Machine-learning estimates, not calculations

| Compound | Theory | Remark | Work of separation W_sep [J/m2] |
|---|---|---|---|
| Fddd TiSi2(111) on F-43m ScPdSb(110) | ML-r2SCAN+rVV10 | this method failed a lab check: work of separation | 1.9 |
| P42/mnm ZnF2(100) on Fm-3m NaBr(100) | ML-r2SCAN+rVV10 | - | 0.4 |
| hcp Er(0001)/monoclinic Ni3Sn4(100) stack | ML-r2SCAN+rVV10 | - | 3.4 |
| δ-NbN(100)/δ-ZnCl2(010) stack | ML-r2SCAN+rVV10 | this method failed a lab check: work of separation | 0.9 |
| pyrite-type PdAs2(100)/cubic Ca(100) stack | ML-r2SCAN+rVV10 | - | 2.1 |
| orthorhombic PtSi(011)/cubic KZnF3(110) stack | ML-r2SCAN+rVV10 | this method failed a lab check: work of separation | 0.9 |
| rhombohedral Bi2Te2Se(0001)/cubic GaSb(111)B stack | ML-r2SCAN+rVV10 | - | 0.3 |
| BaO-terminated cubic perovskite-type BaSnO3(001)/TiAl(101) interface | ML-r2SCAN+rVV10 | this method failed a lab check: a work of adhesion's change between two substrates | 1.2 |
| cubic YB12(111)/4H-CdBr2(0001) [4H polytype] stack | ML-r2SCAN+rVV10 | this method failed a lab check: work of separation | 0.3 |
| orthorhombic Sc2S3(001)/cubic KCl(100) stack | ML-r2SCAN+rVV10 | - | 0.4 |
| cubic Nb3Pt(100)/C40 TaGe2(10-11) stack | ML-r2SCAN+rVV10 | - | 4.1 |
| hexagonal NbSi2(0001)/cubic BaMoO3(100) stack | ML-r2SCAN+rVV10 | - | 2.6 |